# Learned estimates of DFT results for materials that may not exist

With ML-r²SCAN+rVV10 shifted to the HSE06 gap, we obtain for CaZnTe2 (calcium zinc telluride) [P3m1, No. 156] a birefringence at 589 nm of 0.09. With ML-r2SCAN meta-GGA, we obtain for a neutral lanthanum monovacancy (V_La) in intermetallic LaScNb [P-62m, No. 189] (La-rich) an unrelaxed E_form of 2.3 eV. With ML-r2SCAN meta-GGA, we obtain for intermetallic SrTi3In2Au3 [C222, No. 21] a Fermi-level DOS including spin-orbit effects of 0.40 per eV per atom. With ML-r²SCAN+rVV10 and r²SCAN, we obtain for Mg2(SO4)S [Pna21] an average LO phonon energy of 65 meV. With ML-r²SCAN shifted to the HSE06 gap, we obtain for Tl5PuO6 (thallium plutonium oxide) [P6_3/m, No. 176] a birefringence Δn at long wavelengths of 0.04. With ML-r2SCAN meta-GGA, we obtain for intermetallic ScHfZr4 [Immm, No. 71] an imaginary part of the interband dielectric function at 3 eV of 16. With ML-r2SCAN meta-GGA, we obtain for intermetallic Ba5Sn4Ir6 [P31m, No. 157] a spin polarization P at the Fermi energy of -5 %. With ML-r2SCAN meta-GGA, we obtain for intermetallic CrMnGa2 [Cmcm, No. 63] a Curie-Weiss temperature θ_CW of -760 K.